A fitted model's guesses for possibly hypothetical materials

We ran ML-DFT-r2SCAN on RuAgO3 [#47] and found that its intraband plasma frequency is 2.88 eV.

When Mg2IrAu4 [I4/mmm] is calculated with ML-DFT-r2SCAN, the intraband plasma frequency is 4.85 eV.